Properties predicted by machine learning:

When Y5Ir3Al2 [Amm2, #38] is calculated with ML-r2SCAN meta-GGA, the bulk elastic modulus is 94 GPa. We ran an ML model of a learned potential on amorphous germanium-silicon-antimony-selenium (35 at.% Ge, 17 at.% Si, 12 at.% Sb and 36 at.% Se) and found that its density is 4.4 g cm⁻³.